Machine-learning estimates, not calculations

Within surrogate HSE06, the nearest-neighbour pair of substitutional Nb on the Ti site and the Cl_O substitutional defect in rutile (TiO2) (remark: shallow levels aren't counted) is found to have a +2/+1 level below the conduction band minimum of 0.3 eV.
Cu on Ga's site next to interstitial Be in wurtzite GaN (space group P63mc) was studied in ML-estimated HSE06, where its binding energy for all-neutral constituents equals 7.01 eV.
Hf on the Zr site beside Cl in place of one O atom in monoclinic ZrO2 (space group P21/c) was studied in surrogate HSE06, where its pair binding energy (Cl_O(0) + Hf_Zr(0) → Cl_O–Hf_Zr(0)) equals 0.09 eV.
In migration by the interstitial mechanism in LiTaO3 (space group R3c) (rhombohedral, charge +1) was studied in ML-predicted HSE06, where its migration enthalpy equals 1.21 eV.